Surrogate-model predictions (not calculations)

1. O8 W3 [Cmmm, No. 65]: ML-r2SCAN+U lowest plasma frequency ω$_p$ 0.65 eV
2. Bi1 La3 Te2 [Immm, No. 71]: ML-r2SCAN+rVV10 daylight transmittance of a 10 nm film 53.7 %
3. Nb3 O6 Zr1 [R$\bar{3}$, No. 148]: ML-r2SCAN vibrational Helmholtz free energy at 100 K 66.4 meV atom⁻¹
4. Cs3 Rb9 Sc4 Se12 [Pm, No. 6]: ML-HSE06 predicted min. direct gap 3.32 eV
5. Cu1 Ni1 Zr2 [P2$_1$/m, No. 11]: ML-r2SCAN resistivity–mean free path product along the worst axis 24.2 ×10⁻¹⁶ Ω m²
6. Hg1 O4 U1 [C2/c, No. 15], calculated at 300 K: ML-r2SCAN constant-volume volumetric heat capacity ρc_v 2.19 MJ/(m³ K)
7. PaOF3 [P212121]: ML-r2SCAN highest piezoelectric harvester figure of merit 2.15 GPa
8. As2 Ga1 Ge1 Li1 S2 Zn1 [P$\bar{4}$2$_1$m, No. 113]: ML-HSE06 net magnetic moment μ 0.000 μB per atom
9. Zn18Fe5Cu12Sb5 [Amm2]: ML-r2SCAN bulk modulus divided by modulus of rigidity 2.69
10. Al1 Ga5 La6 [Immm, No. 71]: ML-r2SCAN Fermi-surface rms average of v$_F$ 5.43 ×10⁵ m/s
11. Mo3 O12 Y2 [Pbcn, No. 60]: ML-r2SCAN + spin-orbit coupling spin splitting of the valence band 0.00 meV
12. PtAsB6 [Cmce]: ML-r2SCAN elastic constant C$_{13}$ 108 GPa
13. Mg11 Ni1 Sr1 [C2/m, No. 12]: ML-r2SCAN crystal density 2.28 g/cm3
14. Mg1 Ni2 Pt6 S12 Zn3 [P2$_1$, No. 4]: ML-r2SCAN c-axis electron effective mass 1.29 m₀
15. Mg1 Mo1 O6 Te1 [P4$_2$nm, No. 102]: ML-r2SCAN shifted to the HSE06 gap direct optical absorption onset E$_{onset}$ at 10 μm⁻¹ 3.26 eV
16. ordered MgTe$_{0.75}$S$_{0.25}$ [Pmm2, No. 25], calculated at 300 K: ML-r2SCAN+rVV10 phonon frequency at which cumulative κ$_{lat}$ reaches 90% of the total 80 cm^-1
17. K5US6 [C2/m]: ML-r2SCAN r2SCAN band gap without spin-orbit coupling 1.04 eV
18. C17H14ClIO2S [P-1], H on Cl's site: ML-r2SCAN with HSE06 band edges (remark: further charges may be stable) (0/+1) level's depth below the conduction band minimum 3.46 eV
19. Au1 Rh4 Sc1 Zn2 [I4/m, No. 87]: ML-r2SCAN bulk modulus divided by modulus of rigidity 2.61
20. Al1 Cr1 F12 Ta1 V1 [P2$_1$, No. 4]: ML-r2SCAN+U net magnetic moment μ 0.206 μB per atom
21. Sr9Sn3N2 [P-3m1]: ML-r2SCAN resistivity–mean free path product along the worst axis 49.6 ×10⁻¹⁶ Ω m²
22. LaTiPd6 [P4/mmm]: ML-r2SCAN imaginary part of the interband dielectric function at 0.5 eV 9.3
23. Os2MnSi [Fm-3m]: ML-r2SCAN volume-normalized absorption cross section of a small nanosphere in water (400–700 nm) 7.67 μm²/μm³
24. Ca2Cu6P3 [P-62m]: ML-r2SCAN Debye temperature (Θ$_D$) 392 K
25. Al2 Ir1 Na3 O6 [C2/m, No. 12]: ML-r2SCAN shifted to the HSE06 gap predicted energy difference ΔE (absorption onset minus band gap) 0.139 eV
26. Ge2 S1 Sn1 Te2 [Cmc2$_1$, No. 36]: ML-r2SCAN+rVV10 predicted direct band gap with SOC 0.92 eV
27. Cr7 Ga1 Si7 Zn1 [P2$_1$3, No. 198]: ML-r2SCAN volume-normalized absorption cross section of a small nanosphere in water (400–700 nm) 10.6 μm²/μm³
28. Hf1 Sc8 [I4/mmm, No. 139]: ML-r2SCAN bandgap calculated with spin–orbit coupling (SOC) 0.00 eV
29. Pt3Sn(111) on V-ended VB2(0001) (aluminium diboride structure): ML-r2SCAN+rVV10 (remark: this method failed a lab check) wetting angle 1 °
30. Mg1 Sn2 [P6$_2$22, No. 180]: ML-r2SCAN interconnect figure of merit ρλ 17.0 ×10⁻¹⁶ Ω m²
31. Mn1 O6 Rb2 Te1 [I4/m, No. 87]: ML-r2SCAN+U shifted to the HSE06 gap refractive index at 589 nm for light polarized along c 2.11
32. Hf1 Lu4 O14 Ti3 [R$\bar{3}$m, No. 166]: ML-r2SCAN+U crystal density 8.04 g/cm3